Surrogate-model predictions

Cmcm YSi(001) on Cmcm ScGe(111) was studied in estimated r²SCAN+rVV10, where its interfacial work of separation equals 1.64 J/m2. ZrRu(100) on a CuGaO2(01-12) substrate was studied in estimated r²SCAN+rVV10 (remark: this method failed a lab check: work of separation), where its interfacial work of separation equals 2.77 J/m2. Ta2N(11-2-1) on a WSi2(101) substrate was studied in estimated r²SCAN+rVV10, where its interfacial work of separation equals 3.56 J/m2. Within estimated r²SCAN+rVV10, NbRh3(100) on a TaIr3(111) substrate is found to have an interfacial work of separation of 5.44 J/m2.